Machine-learning estimates for materials that may not exist (not calculations):

ML-DFT (r2SCAN) run on ZnIr4Bi3 (R-3m) finished: imaginary dielectric function ε2 (interband only) at 1.25 eV = 30.5
ML-DFT (r2SCAN) run on Dy2Pd2Pb (P4/mbm) finished: imaginary dielectric function ε2 (interband only) at 1.25 eV = 25.3
ML-DFT (r2SCAN) run on Ta8CuAu3 (Pmmm) finished: imaginary dielectric function ε2 (interband only) at 1.25 eV = 34.9
ML-DFT (r2SCAN) run on Ti6AlCr8Ga6Pd6 (Cmc2_1) finished: imaginary dielectric function ε2 (interband only) at 1.25 eV = 30.3
ML-DFT (r2SCAN) run on Y2MgIr4Si3 (P-4m2) finished: imaginary dielectric function ε2 (interband only) at 1.25 eV = 21.5
ML-DFT (r2SCAN) run on Sc5CoZn4 (Cmc2_1) finished: imaginary dielectric function ε2 (interband only) at 1.25 eV = 16.2
ML-DFT (r2SCAN) run on CaSrAg (P4/nmm) finished: imaginary dielectric function ε2 (interband only) at 1.25 eV = 19.8
ML-DFT (r2SCAN) run on La5Pb3P (P6_3/mcm) finished: imaginary dielectric function ε2 (interband only) at 1.25 eV = 20.2